These calculated values have been blurred a little, so none is exact.

The electron barrier from In$_{0.9375}$Ga$_{0.0625}$As into In$_{0.3125}$Al$_{0.25}$Ga$_{0.4375}$As$_{0.3125}$Sb$_{0.6875}$ that approximate HSE06 with spin–orbit coupling assigns to the Ga$_{0.0625}$In$_{0.9375}$As/In$_{0.3125}$Al$_{0.25}$Ga$_{0.4375}$As$_{0.3125}$Sb$_{0.6875}$ interface, strained to In$_{0.9375}$Al$_{0.0625}$As (001) is 0.81 eV.
Applied to the Ga$_{0.5625}$Al$_{0.4375}$As/AlP$_{0.1875}$As$_{0.8125}$ interface, strained to Al$_{0.4375}$Ga$_{0.5625}$As (001), approximate HSE06 with spin–orbit coupling gives the electron barrier from Al$_{0.4375}$Ga$_{0.5625}$As into AlAs$_{0.8125}$P$_{0.1875}$ as about -0.5 eV.
With exchange and correlation described by approximate dielectric-dependent hybrid with spin–orbit coupling, the electron barrier from β-Al$_{0.25}$In$_{0.25}$Ga$_{1.5}$O$_{3}$ into β-Al$_{0.5}$In$_{0.25}$Ga$_{1.25}$O$_{3}$ for the β-Al$_{0.25}$In$_{0.25}$Ga$_{1.5}$O$_{3}$/β-Al$_{0.5}$In$_{0.25}$Ga$_{1.25}$O$_{3}$ interface, strained to β-Al$_{0.5}$In$_{0.25}$Ga$_{1.25}$O$_{3}$ (010) is 0.09 eV.
What does approximate HSE06 with spin–orbit coupling give for the electron barrier from In$_{0.1875}$Al$_{0.3125}$Ga$_{0.5}$As into In$_{0.125}$Al$_{0.875}$As of the In$_{0.1875}$Al$_{0.3125}$Ga$_{0.5}$As/Al$_{0.875}$In$_{0.125}$As interface, strained to GaAs (001)? -0.08 eV.
At the approximate HSE06 with spin–orbit coupling level, the electron barrier from GaAs into In$_{0.3125}$Al$_{0.6875}$As$_{0.0625}$P$_{0.9375}$ for the gallium arsenide/In$_{0.3125}$Al$_{0.6875}$As$_{0.0625}$P$_{0.9375}$ interface, strained to GaAs (001) is -0.06 eV.
At the approximate HSE06 with spin–orbit coupling level, the electron barrier from Ge into AlAs$_{0.75}$P$_{0.25}$ for the germanium/AlP$_{0.25}$As$_{0.75}$ interface, strained to Ge (110) (remark: this method failed a lab check: barrier for electrons) is -0.03 eV.
With approximate dielectric-dependent hybrid with spin–orbit coupling, the electron barrier from BaHf$_{0.75}$Ge$_{0.25}$O$_{3}$ into BaSnO$_{3}$ for the BaGe$_{0.25}$Hf$_{0.75}$O$_{3}$/barium stannate interface, strained to NdScO$_{3}$ (001) (remark: this method failed a lab check: barrier for electrons) is -2.6 eV.
